Neural-network predictions for real and hypothetical materials:

ML-r²SCAN with HSE06's shift predicts that a-W0.54Mg0.35La0.11O0.85N0.85 (remark: a learned potential made the glass; this method failed a lab check) has a predicted Tauc gap energy E_T of 3.3 eV.
ML-r²SCAN with HSE06's shift gives a-Ta2O5-HfO2-ZrO2 (molar ratio 61.3:22.6:16.1) (remark: a learned potential made the glass; this method failed a lab check) a predicted Tauc gap energy E_T of 4.7 eV.
ML-r²SCAN with HSE06's shift gives amorphous As36Ge27S37 (remark: a learned potential made the glass; this method failed a lab check) a predicted Tauc gap energy E_T of 1.2 eV.
ML-r²SCAN with HSE06's shift predicts that a-W85Ge12Se3 (remark: a learned potential made the glass; this method failed a lab check) has a predicted Tauc gap energy E_T of 2.8 eV.
ML-r²SCAN with HSE06's shift predicts that a-MgO-Al2O3-Bi2O3 (molar ratio 75.8:19.3:5) (remark: a learned potential made the glass; this method failed a lab check) has a predicted Tauc gap energy E_T of 4.1 eV.
ML-r²SCAN with HSE06's shift predicts that amorphous Hf90W10 oxide (remark: a learned potential made the glass; this method failed a lab check) has a predicted Tauc gap energy E_T of 4.3 eV.
ML-r²SCAN with HSE06's shift gives a-TeO2-Nb2O5 (molar ratio 68.4:31.6) (remark: a learned potential made the glass; this method failed a lab check) a predicted Tauc gap energy E_T of 3.7 eV.
ML-r²SCAN with HSE06's shift gives amorphous As71W14Ge15 oxide (remark: a learned potential made the glass; this method failed a lab check) a predicted Tauc gap energy E_T of 4.2 eV.
ML-r²SCAN with HSE06's shift predicts that a-HfO2-TiO2-Al2O3 (molar ratio 53.5:39.6:7) (remark: a learned potential made the glass; this method failed a lab check) has a predicted Tauc gap energy E_T of 4.3 eV.
ML-r²SCAN with HSE06's shift predicts that a-ZrO2-TiO2-PbO (molar ratio 44:37:19) (remark: a learned potential made the glass; this method failed a lab check) has a predicted Tauc gap energy E_T of 3.9 eV.
ML-r²SCAN with HSE06's shift predicts that a-Si0.69Mg0.31O1.17N0.35 (remark: a learned potential made the glass; this method failed a lab check) has a predicted Tauc gap energy E_T of 5.5 eV.
ML-r²SCAN with HSE06's shift gives a-Al2O3-BaO (molar ratio 40.8:59.2) (remark: a learned potential made the glass; this method failed a lab check) a predicted Tauc gap energy E_T of 5.1 eV.